Estimates, from a fitted model

Columns: ML-estimated elastic constant C11 [GPa]; ML-estimated coefficient of thermal conductivity [W/(m K)]
CsP(HSe₂)₂ 21.8 0.86
Sm₂Co₂Ni₁₅ 219 28.9
CsNiN3 59 3.88
ZnBi₂ 64 12.8
Hf₃Cd₆Ni₁₂Au 204 17.9
Hf₀.₇₅Pd₀.₂₅ 198 10.4
FeCo₂Ga₃ 246 22.0
LaCr₂Si₂N 262 4.25
Pd₀.₆₉Ir₀.₃₁ 327 82
AlV 189 43.7
Mo5SiC2 450 17.8
CrFeLa₂O₆ 282 4.23
Fe0.16Ni0.84 249 108
Ge₀.₇₈Sn₀.₂₂ (P6₃/mmc) 114 8.0
LaCu 65 20.1
KV(HO₂)₂ 56 1.63
AlLaN₂ 221 5.4
Yb₄Mg₁₆Mn₃ 70 22.5
Te₀.₉₈Se₀.₀₂ 33.4 1.54
CSe6Sn 26.7 1.14
V0.95W0.05 241 25.9
Ag₀.₉₁Au₀.₀₉ 138 296
K₂Na₂As₂O₇ 69 1.59
Cu₀.₈₅Au₀.₁₅ 184 226